Estimates for ideal, clean interfaces

Fe3O4(111) [Fd-3m] on top of CsCuO(010) [Cmcm] was studied in estimated r2SCAN+rVV10 (remark: this method failed a lab check: work of separation), where its work of separation equals 0.84 J/m².
Within estimated r2SCAN+rVV10, TaB(001) [Cmcm] on top of C(111) [Fd-3m] (remark: this method failed a lab check: work of separation) is found to have a work of separation of 5.91 J/m².